# ML estimates for real and hypothetical materials

Calculations on Al1 La2 Na1 S5 (Cmc21, No. 36) with ML-r²SCAN+rVV10 yield a valence-band hole effective mass of 1.3 mₑ. With ML-r²SCAN+rVV10, we obtain for Bi1 Li1 Pd1 (P-6m2, No. 187) a bulk modulus K of 75 GPa. With ML-r²SCAN, we obtain for the (10-11) face of Ag3 Au2 In1 (P-3m1, No. 164) a surface energy per unit area of 0.9 J/m2. With ML-r²SCAN and r²SCAN+rVV10, we obtain for Ba1 Ca1 P1 Sb1 Sr1 (Cmc21, No. 36) a static dielectric constant ε_0 of 15. Calculations on the (-111) face of Bi6 O20 Sr1 V4 (P-1, No. 2) with ML-r²SCAN yield an E_vac − E_VBM of 6.6 eV. Calculations on the Re(0001)–ML phosphorene interface with ML-r²SCAN+rVV10 yield a W_ad (unrelaxed) of 3.8 J/m2. Calculations on ordered MnTe0.5Se0.5 (Pm, No. 6) with ML-r²SCAN+rVV10 yield an α_V/3 at room temperature of 9 10⁻⁶/K. Calculations on the (100) face of La5 Ru1 Sn2 (Pbam, No. 55) with ML-r²SCAN yield a surface energy per unit area of 0.8 J/m2.